Properties predicted by machine learning for real and hypothetical materials

crystal	space group	case	functional	surface energy [J/m2]
CaLu17Si36	R-3m	(11-23) surface	ML-r2SCAN	1.19
triclinic Na3As4OCl6F7	P1	(111) slab	ML-r2SCAN	0.10
orthorhombic Cu2Pt	Pnma	(102) slab	ML-r2SCAN+rVV10	2.11
tetragonal B4MgGa	P4/mcc	(111) slab	ML-r2SCAN	1.48
monoclinic Y2Ga3Si5	Pm	(11-1) slab	ML-r2SCAN	0.83
orthorhombic Sc4SbS3	Cmmm	(201) slab	ML-r2SCAN	0.52
BeSiO3	R-3c	(01-12) surface	ML-r2SCAN	0.98
tetragonal PdCuAu6	P4/mmm	(001) slab	ML-r2SCAN	1.10
rhombohedral Bi2Te3	R-3m	(10-14) slab	ML-r2SCAN+D4	0.34
LaNbAsO	P4/nmm	(101) surface	ML-r2SCAN	1.13
monoclinic Ca3Rh	C2/m	(010) slab	ML-r2SCAN	0.54
AlTe2	Pa-3	(111) surface	ML-r2SCAN	0.15
Ac3YSc3Ga13Ni8	Pm-3n	(111) surface	ML-r2SCAN	1.32
monoclinic SrLaScTe4	P2/m	(110) slab	ML-r2SCAN	0.38
Ta6GaN	P-31c	(2-1-12) surface	ML-r2SCAN	2.54
Sc3NiC4	Immm	(112) surface	ML-r2SCAN+rVV10	1.83
tetragonal InTiZn2	P4/mmm	(001) slab	ML-r2SCAN	1.42
hexagonal La3NdAl3GaTe8	P-62m	(20-21) slab	ML-r2SCAN+rVV10	0.63
rhombohedral Sc11BNCl18	R-3m	(10-14) slab	ML-r2SCAN+rVV10	0.31
Ni3RhPd	P-1	(111) surface	ML-r2SCAN	1.95
orthorhombic Li2Mn2Si2O7	Ama2	(001) slab	ML-r2SCAN+U	0.96
monoclinic C6O2P4F6	P2_1/c	(001) slab	ML-r2SCAN+rVV10	0.11
orthorhombic Sc4Cu2WS13	Cmcm	(100) slab	ML-r2SCAN	0.31
rhombohedral Pt4PbGa6Sn6	R-3	(0001) slab	ML-PBEsol	0.58